Estimated by a model fitted to DFT

When the antifluorite Ir2P (111)/cubic TmMg (100) interface is calculated with ML-r2SCAN+rVV10, the interfacial work of separation is 4 J/m2.

We ran ML-r2SCAN+rVV10 on the hexagonal Hf (10-10)/cubic ScPt3 (100) interface and found that its interfacial work of separation is 5.31 J/m2.